# ML estimates for possibly hypothetical materials

Formula  Theory  Remark  Result
GaAs0.8125P0.1875/Ge0.96875Sn0.03125 on Si(001)  ML-HSE06 + SOC  this method failed a lab check  valence-band edge of GaAs0.8125P0.1875 above that of Ge0.96875Sn0.03125 -0.76 eV
Hg0.1875Zn0.3125Mg0.5S/InxAl1−xAs (x = 0.4375) heterojunction, (110) orientation, at the in-plane lattice constant of In0.6875Ga0.3125P  ML-HSE06 + SOC  this method failed a lab check  valence-band edge of Hg0.1875Zn0.3125Mg0.5S above that of In0.4375Al0.5625As -1.49 eV